Machine-learning estimates, not calculations

{"formula": "P-6m2 MoP(0001) on Pm-3m CoGa(110)", "xc": "ML-r2SCAN+rVV10", "interfacial work of separation [J/m^2]": 4.4}
{"formula": "Fm-3m Ca(100) on Fm-3m Ir(111)", "xc": "ML-r2SCAN+rVV10", "interfacial work of separation [J/m^2]": 3.1}
{"formula": "Ni2B(110) (I4/mcm)/Cu(110) (Fm-3m) interface", "xc": "ML-r2SCAN+rVV10", "interfacial work of separation [J/m^2]": 4.1}
{"formula": "YGe(010) (Cmcm)/PtIn2(111) (Fm-3m) interface", "xc": "ML-r2SCAN+rVV10", "interfacial work of separation [J/m^2]": 1.9}
{"formula": "film of Al(001) on B-terminated Mo2B(001)", "xc": "ML-r2SCAN+rVV10", "remark": "this method has passed no lab check, and failed one on pairs that react", "interfacial work of separation [J/m^2]": 3.4}
{"formula": "film of TiAl(101) on Al-terminated Nb2AlC(0001)", "xc": "ML-r2SCAN+rVV10", "remark": "this method has passed no lab check, and failed one on pairs that react", "interfacial work of separation [J/m^2]": 3.3}
{"formula": "Y3Ge4(001) (Cmcm)/AlB2(0001) (P6/mmm) interface", "xc": "ML-r2SCAN+rVV10", "interfacial work of separation [J/m^2]": 2.3}
{"formula": "PtTe2(0001) (P-3m1)/PtSi(101) (Pnma) interface", "xc": "ML-r2SCAN+rVV10", "interfacial work of separation [J/m^2]": 1.2}
{"formula": "P6/mmm LaGa2(0001) on Pa-3 PdAs2(111)", "xc": "ML-r2SCAN+rVV10", "interfacial work of separation [J/m^2]": 3.3}
{"formula": "ZnO(10-10) (P6_3mc)/B(01-12) (R-3m) interface", "xc": "ML-r2SCAN+rVV10", "interfacial work of separation [J/m^2]": 3.1}
{"formula": "Sr2Nb2O7(010) (Cmc2_1)/Pb2O3(100) (P2_1/c) interface", "xc": "ML-r2SCAN+rVV10", "interfacial work of separation [J/m^2]": 1}
{"formula": "C2/m CoGe(100) on Fm-3m KI(100)", "xc": "ML-r2SCAN+rVV10", "remark": "this method failed a lab check: work of separation", "interfacial work of separation [J/m^2]": 0.4}
{"formula": "PdHg(101) (P4/mmm)/IrGe4(10-11) (P3_121) interface", "xc": "ML-r2SCAN+rVV10", "interfacial work of separation [J/m^2]": 1.8}
{"formula": "BiTaO4(010) (Pnna)/MoS2(0001) (R3m) interface", "xc": "ML-r2SCAN+rVV10", "interfacial work of separation [J/m^2]": 0.3}
{"formula": "ZnO(11-20) (P6_3mc)/Sm2O2S(01-11) (P-3m1) interface", "xc": "ML-r2SCAN+rVV10", "interfacial work of separation [J/m^2]": 1.3}
{"formula": "Pm-3m FeNi3(110) on R-3m CuGaO2(01-12)", "xc": "ML-r2SCAN+rVV10", "remark": "this method failed a lab check: work of separation", "interfacial work of separation [J/m^2]": 1.7}
{"formula": "P4/mmm BaNb7O9(001) on Fm-3m LiI(100)", "xc": "ML-r2SCAN+rVV10", "remark": "this method failed a lab check: work of separation", "interfacial work of separation [J/m^2]": 0.8}
{"formula": "ScPd3(100) (Pm-3m)/B13C2(0001) (R-3m) interface", "xc": "ML-r2SCAN+rVV10", "interfacial work of separation [J/m^2]": 3.7}
{"formula": "YGe(001) (Cmcm)/Cs2O(10-14) (R-3m) interface", "xc": "ML-r2SCAN+rVV10", "remark": "this method failed a lab check: work of separation", "interfacial work of separation [J/m^2]": 1.2}
{"formula": "P6222 NbSi2(10-10) on P4/mbm Ta3B2(100)", "xc": "ML-r2SCAN+rVV10", "interfacial work of separation [J/m^2]": 5.1}
{"formula": "CrB4(101) (Pnnm)/SiS2(110) (Ibam) interface", "xc": "ML-r2SCAN+rVV10", "remark": "this method failed a lab check: work of separation", "interfacial work of separation [J/m^2]": 0.4}
{"formula": "SrHg(110) (Pm-3m)/SiO2(101) (P4_32_12) interface", "xc": "ML-r2SCAN+rVV10", "remark": "this method failed a lab check: work of separation", "interfacial work of separation [J/m^2]": 2.5}
{"formula": "Y(0001) on MgB-ended MgB2(10−14) (aluminium diboride structure)", "xc": "ML-r2SCAN+rVV10", "remark": "this method has passed no lab check, and failed one on pairs that react", "interfacial work of separation [J/m^2]": 2.9}
{"formula": "TaN(10-10) (P-6m2)/Ba3TiS5(001) (I4/mcm) interface", "xc": "ML-r2SCAN+rVV10", "remark": "this method failed a lab check: work of separation", "interfacial work of separation [J/m^2]": 1.1}
{"formula": "Pm-3m YPt3(110) on I-4 ZnGa2Te4(100)", "xc": "ML-r2SCAN+rVV10", "remark": "this method failed a lab check: work of separation", "interfacial work of separation [J/m^2]": 2.1}
{"formula": "Nb5Si3(100) (I4/mcm)/Nb(100) (Im-3m) interface", "xc": "ML-r2SCAN+rVV10", "interfacial work of separation [J/m^2]": 4.3}
{"formula": "I41md NbAs(101) on P63/mmc Re(10-11)", "xc": "ML-r2SCAN+rVV10", "interfacial work of separation [J/m^2]": 4.4}
{"formula": "Ti3O(0001) (P-31c)/KF(100) (Fm-3m) interface", "xc": "ML-r2SCAN+rVV10", "remark": "this method failed a lab check: work of separation", "interfacial work of separation [J/m^2]": 0.7}
{"formula": "Cu(110) (Fm-3m)/Li2S(111) (Fm-3m) interface", "xc": "ML-r2SCAN+rVV10", "remark": "this method failed a lab check: work of separation", "interfacial work of separation [J/m^2]": 1.2}
{"formula": "Pnma Ni2Si(001) on Pm-3m PrMg(111)", "xc": "ML-r2SCAN+rVV10", "interfacial work of separation [J/m^2]": 3.3}
{"formula": "W(110) (Im-3m)/FeSn(20-21) (P6/mmm) interface", "xc": "ML-r2SCAN+rVV10", "interfacial work of separation [J/m^2]": 3.4}
{"formula": "Fd-3m MgCu2(111) on P63/mmc V2AlC(0001)", "xc": "ML-r2SCAN+rVV10", "interfacial work of separation [J/m^2]": 4.4}